Predictions of a model fitted to DFT for possibly hypothetical materials (not first-principles results):

When amorphous Zr40Ga32Mg18P10 oxide is calculated with ML-r²SCAN with HSE06's shift (remark: a learned potential made the glass; this method failed a lab check), the estimated E_Tauc is 5.25 eV.
When a-Si18.4Ti9.5B4.8Y4O51.9N11.4 is calculated with ML-r²SCAN with HSE06's shift (remark: a learned potential made the glass; this method failed a lab check), the estimated E_Tauc is 3.89 eV.
When amorphous aluminum-gallium-selenium (25 at.% Al, 6 at.% Ga and 69 at.% Se) is calculated with ML-r²SCAN with HSE06's shift (remark: a learned potential made the glass; this method failed a lab check), the estimated E_Tauc is 1.94 eV.
When amorphous silicon-arsenic (67 at.% Si and 33 at.% As) is calculated with ML-r²SCAN with HSE06's shift (remark: a learned potential made the glass; this method failed a lab check), the estimated E_Tauc is 1.34 eV.
When amorphous As51Ti49 oxide is calculated with ML-r²SCAN with HSE06's shift (remark: a learned potential made the glass; this method failed a lab check), the estimated E_Tauc is 4.21 eV.
When amorphous phosphorus-selenium-sulfur (8 at.% P, 81 at.% Se and 11 at.% S) is calculated with ML-r²SCAN with HSE06's shift (remark: a learned potential made the glass; this method failed a lab check), the estimated E_Tauc is 1.53 eV.
When amorphous germanium-arsenic-antimony-tellurium (28 at.% Ge, 25 at.% As, 6 at.% Sb and 41 at.% Te) is calculated with ML-r²SCAN with HSE06's shift (remark: a learned potential made the glass; this method failed a lab check), the estimated E_Tauc is 0.54 eV.
We ran ML-r²SCAN with HSE06's shift on a-Si16Zr9.8Sc9.1O65.2 (remark: a learned potential made the glass; this method failed a lab check) and found that its estimated E_Tauc is 5.67 eV.
We ran ML-r²SCAN with HSE06's shift on a-Zr23.4Ta5.2Si3.9O67.5 (remark: a learned potential made the glass; this method failed a lab check) and found that its estimated E_Tauc is 5.02 eV.
When a-Ta23.4Zn9.1O67.5 is calculated with ML-r²SCAN with HSE06's shift (remark: a learned potential made the glass; this method failed a lab check), the estimated E_Tauc is 4.71 eV.
When a-B36La4O60 is calculated with ML-r²SCAN with HSE06's shift (remark: a learned potential made the glass; this method failed a lab check), the estimated E_Tauc is 6.99 eV.
We ran ML-r²SCAN with HSE06's shift on amorphous germanium-arsenic-selenium (8 at.% Ge, 66 at.% As and 26 at.% Se) (remark: a learned potential made the glass; this method failed a lab check) and found that its estimated E_Tauc is 1.06 eV.